Estimates, from a fitted model

For each compound: ML-estimated bulk modulus [GPa]; ML-estimated Young's modulus [GPa]
gadolinium arsenide Gd₅As₃ 68, 90
CaNiB₀.₉₆₀₃Al₀.₀₀₉₇N₀.₉₄ 126, 170
lithium chromium bismuth oxide LiCr₄BiO₈ 153, 170
NdFe4Bi12 65, 69
thallium iron bromide Tl₂FeBr₄ 16.6, 19
AlMn₅Pd₂ intermetallic 95, 140
neodymium zirconium oxide Nd₄Zr₃O₁₂ 161, 210
CsGeSN (space group Pnma) 30.8, 35
Fe(IO₃)₂ 41.5, 59
Na₆SiSeO₈ 55, 71
titanium hafnium carbide Ti₀.₉Hf₀.₁C₀.₈₇ (space group Fm-3m) 235, 440
Gd2WO6 142, 160
NaMnSr₃N₃O 74, 90
HPt 215, 140
Rb₆BaZn₃GeO₉ 48.6, 51
KIn(GeO₃)₂ 78, 110